# Output of a DFT surrogate for real and hypothetical materials (not calculations)

compound  theory  remark  result
Sb3Ca on amorphous ZrO2  ML-r²SCAN  a learned potential made the glass  unrelaxed work of separation 1.5 J/m²
Co₄₄Ga₂₆Ta₁₉Mn₁₁ glass  ML-r²SCAN  a learned potential made the glass; the modulus is about 15% above a fully relaxed glass's  Young's modulus 142 GPa